compound	symmetry	case	method	impurity solution energy relative to its pure element [eV]
elemental magnesium (Mg)	P6_3/mmc, hexagonal	Sb at infinite dilution	ML-r²SCAN	-0.43
elemental barium (Ba)	P6_3/mmc, hexagonal	Mn at infinite dilution	ML-r²SCAN	0.94
palladium (Pd)	-	Mn at infinite dilution	ML-r²SCAN	-1.64
Pt	Fm-3m	dilute Se solute	ML-r²SCAN	1.38